Crystal & Symmetry & System & Theory & Remark & (-1/0) level relative to the valence band maximum [eV] \\
\hline
Ba2PtH6 & Fm-3m, no. 225 & Pt self-interstitial & ML-DD-RSH-CAM & further charges may be stable & 3.36 \\
Nb2Ni3Se8 & Pbam, no. 55 & Nb vacancy & ML-hybrid DFT (HSE06) & further charges may be stable & 0.64 \\
Li2Fe3N3 & Cmcm & Li vacancy & ML-r2SCAN with HSE06 band edges & further charges may be stable & 0.20 \\
BeS & F-43m, no. 216 & N substitutional on S & ML-hybrid DFT (HSE06) & further charges may be stable & 0.40 \\
ordered Mg0.4Zn0.6Al2S4 & Cmcm, no. 63 & Zn antisite on the Al site & ML-DD-RSH-CAM & further charges may be stable & 0.83 \\
SiSe2 & I-42d, no. 122 & Se antisite on the Si site & ML-hybrid DFT (HSE06) & further charges may be stable & 1.92 \\
MgTe2O5 & Pbcn, no. 60 & Nd substitutional on Te & ML-r2SCAN with HSE06 band edges & further charges may be stable; 4f levels left out & 0.64 \\
Si3P4 & P-43m, no. 215 & C substitutional on P & ML-DD-RSH-CAM & further charges may be stable & 0.35 \\
Tl2MnSnTe4 & I-42m & Nb on Mn's site & ML-DD-RSH-CAM & further charges may be stable & 1.08 \\
ordered AgGa0.5Al0.5O2 & P-3m1, no. 164 & Mg substitutional on Al & ML-r2SCAN with HSE06 band edges & further charges may be stable & 0.26 \\
LaNiO2 & R-3m, no. 166 & C substitutional on O & ML-r2SCAN with HSE06 band edges & further charges may be stable & 1.78 \\
Ga17O21N3 & P1 & N on Ga's site & ML-r2SCAN with HSE06 band edges & further charges may be stable & 2.64 \\